Task: estimate the ML-r²SCAN result for the (100) surface of CsNaGa6O4N4 (space group C222).
Answer: ionization potential 3.01 eV

Q: What does ML-r²SCAN give for the (1 0 0) face of LaLu3Hf2V2N10 (space group C2/c)?
A: The ionization potential is 3.93 eV.

Task: estimate the ML-r2SCAN+rVV10 result for the (1 1 -1) face of CsHgSI (space group P21/m).
Answer: ionization potential 5.37 eV

Q: What does ML-r²SCAN give for the (0 0 1) face of BaCaLa2Ga2O8 (space group P2/m)?
A: The ionization potential is 4.77 eV.

Task: estimate the ML-r²SCAN result for the (1 1 -2) face of Ga2Ge2O7 (space group C2/m).
Answer: ionization potential 8.04 eV

Q: What does ML-r²SCAN give for the (10-1) surface of Ba3Ga3N5 (space group P-1)?
A: The ionization potential is 2.10 eV.

Q: What does ML-r²SCAN give for the (10-11) face of Cr2(SeO3)3 (space group P63/m)?
A: The ionization potential is 6.05 eV.

Q: What does ML-r²SCAN give for the (130) surface of SrGa2O4 (space group Pnma)?
A: The ionization potential is 5.11 eV.